Task: estimate the ML-r2SCAN+rVV10 with HSE06 band edges result for CoAl(110) on La2SiO5(100) (X1 oxyorthosilicate structure).
Answer: electron barrier 2.69 eV

Q: What does ML-r2SCAN+rVV10 with HSE06 band edges give for the fluorite-structured SrF2(111)–Ir(111) interface?
A: The electron barrier is 4.30 eV.

Q: What does ML-r2SCAN+rVV10 with HSE06 band edges give for Cmcm Ca3VN3(010) on I4/mmm Li2CN2(101)?
A: The valence offset (film less substrate) is 2.14 eV.

Task: estimate the ML-r2SCAN+rVV10 with HSE06 band edges result for the delafossite-structured CuAlO2(01−12)–Au(111) interface.
Answer: electron barrier 2.04 eV

Task: estimate the ML-r2SCAN+rVV10 with HSE06 band edges result for the ThP(100)/SrHfO3(010) interface (remark: this method failed a lab check).
Answer: electron barrier 0.99 eV

Q: What does ML-r²SCAN give for Zr6FeAl2 on β-Ga2O3(100)?
A: The interface energy is -3.32 J/m².

Q: What does ML-r2SCAN+rVV10 with HSE06 band edges give for Pt3Sn(111) on SrF2(111) (fluorite structure)?
A: The electron barrier is 4.11 eV.

Task: estimate the ML-r2SCAN+rVV10 with HSE06 band edges result for monolayer Sb2Te3 on Ag(111) (remark: this method failed a lab check).
Answer: electron barrier -0.32 eV

Q: What does ML-r²SCAN give for ZrMg2Rh (Cmcm)?
A: The shear modulus is 33.9 GPa.

Task: estimate the ML-r²SCAN result for a (105)-oriented surface of Hf3B4 (Immm).
Answer: surface energy 2.97 J/m²

Q: What does ML-r2SCAN+rVV10 with HSE06 band edges give for monolayer α-In2Se3 (octahedral In down) on Zn(10-10) (remark: this method failed a lab check)?
A: The electron barrier is -0.49 eV.

Task: estimate the ML-r²SCAN result for AgBOF2 (P2_1/c).
Answer: static dielectric constant 5.96

Task: estimate the ML-HSE result for a (11-1)-oriented surface of Zn2Cr3FeO10 (P-1) (from the bulk band edges).
Answer: ionization energy 7.30 eV

Q: What does ML-r²SCAN give for Ni2Ir11CdGe12Bi2 (P-3m1)?
A: The formation energy is -0.25 eV per atom.

Q: What does ML-r2SCAN with HSE06 band edges give for the Ti4P3/GaN(000-1) interface (remark: this method failed a lab check)?
A: The electron barrier is 0.69 eV.

Task: estimate the ML-r2SCAN with HSE06 band edges result for a fluorine substitutional on sulfur in La2S3 (Ia-3) (growth conditions giving the lowest defect formation energy) (remark: further charges may be stable).
Answer: formation energy with Fermi level in mid gap -0.18 eV

Q: What does ML-r²SCAN give for Pr3WO6Br3 (P6_3/m)?
A: The static dielectric constant is 16.1.

Q: What does ML-r²SCAN give for NaCaYF6 (P3)?
A: The predicted band gap is 7.71 eV.

Q: What does ML-r²SCAN give for Ni8Sn3 (C2/m)?
A: The bulk modulus is 180 GPa.

Q: What does ML-r2SCAN+rVV10 with HSE06 band edges give for a GeS(001)/CdSiAs2(110) stack?
A: The valence offset (film less substrate) is -0.12 eV.

Task: estimate the ML-r2SCAN+rVV10 result for the (011) surface of CS2 (Cmce).
Answer: surface energy 0.11 J/m²

Task: estimate the ML-r2SCAN+rVV10 result for the MnP-structured NiGe(210)–La(111) interface (remark: this method failed a lab check).
Answer: work of separation 2.91 J/m²

Q: What does ML-r2SCAN+rVV10 with HSE06 band edges give for a Ca2PI(10-11)/Ba3TiS5(001) stack?
A: The valence offset (film less substrate) is 0.28 eV.

Q: What does ML-r²SCAN give for a neutral copper vacancy in K2VCu8S9 (P-3m1) (Cu-rich limit)?
A: The formation energy is 0.65 eV.

Q: What does ML-r²SCAN give for the amorphous SiO2/HfO2 interface modified by an oxide layer of 75 at.% Zr and 25 at.% P on a cation basis (remark: a learned potential made the glass; this method failed a lab check; the HfO2 is largely crystalline)?
A: The threshold shift is -0.179 V.

Q: What does ML-r²SCAN give for a solid solution of lithium in molybdenum at a temperature of 550 K?
A: The free energy of segregation to grain boundaries is -0.58 eV.

Task: estimate the ML-r2SCAN+U result for CaFe2MoO2F8 (Pmn21).
Answer: formation energy -2.82 eV per atom

Task: estimate the ML-r2SCAN+rVV10 result for a (01-14)-oriented surface of Ni4PdPtW5 (P-3m1).
Answer: work function 4.99 eV

Q: What does ML-r²SCAN give for Fe3CoZr glass (remark: a learned potential made the glass)?
A: The density is 7.63 g/cm³.

Q: What does ML-r2SCAN+rVV10 give for Na8LaYHo6Te16 (Cmc21)?
A: The bulk modulus is 34.6 GPa.

Task: estimate the ML-r2SCAN+rVV10 result for Na2Ba(O2)2 (P2/c).
Answer: formation energy -1.59 eV per atom

Task: estimate the ML model of a dielectric-dependent hybrid + SOC result for the interface of Ba0.5Ca0.5SnO3 with Ba0.5Pb0.5HfO3 on BaSnO3(001) (remark: this method failed a lab check).
Answer: hole barrier from the first layer into the second -1.03 eV